crystal, method, remark, metal gate effective work function [eV]
a-HfSiO₄ with a largely disordered Al₃Be overlayer, ML-r2SCAN meta-GGA, a learned potential made the glass; this method failed a lab check, 3.91
a-Al₂O₃ with a crystalline V₃Ru overlayer, ML-r2SCAN meta-GGA, a learned potential made the glass; this method failed a lab check, 4.13
a-HfSiO₄ with a BaCr overlayer, ML-r2SCAN meta-GGA, a learned potential made the glass; this method failed a lab check, 3.64
a-SiO₂ with an Ag₃Cr overlayer, ML-r2SCAN meta-GGA, a learned potential made the glass; this method failed a lab check, 4.00
"a-ZrO₂ with a largely disordered Au₃Al overlayer, with 2 O/nm² at the interface", ML-r2SCAN meta-GGA, a learned potential made the glass; this method failed a lab check, 4.57
a-Al₂O₃ with a crystalline Ir₃Al overlayer, ML-r2SCAN meta-GGA, a learned potential made the glass; this method failed a lab check, 4.91
GaNi on amorphous HfO2, ML-r2SCAN meta-GGA, a learned potential made the glass; this method failed a lab check, 4.00
ScTi on amorphous Al2O3 with 2 O/nm² between them, ML-r2SCAN meta-GGA, a learned potential made the glass; this method failed a lab check, 3.42
"a-ZrO₂ with a crystalline HfNbC₂ overlayer, with 2 O/nm² at the interface", ML-r2SCAN meta-GGA, a learned potential made the glass; this method failed a lab check, 4.72
a-HfO₂ with a RePt overlayer, ML-r2SCAN meta-GGA, a learned potential made the glass; this method failed a lab check, 4.64
a-Al₂O₃ with a crystalline IrTa overlayer, ML-r2SCAN meta-GGA, a learned potential made the glass; this method failed a lab check, 4.39
a-HfO₂ with a Lu₃Mg overlayer, ML-r2SCAN meta-GGA, a learned potential made the glass; this method failed a lab check, 3.30